Estimates from a network trained on simulations for materials that may not exist (not simulated directly).

When Co4CuSe8 in F-43m is calculated with ML-r2SCAN, the imaginary part of the interband dielectric function at 2 eV is 13.5.
When Ag2Ga3Al3Mg in Imma is calculated with ML-r2SCAN, the imaginary part of the interband dielectric function at 2 eV is 29.5.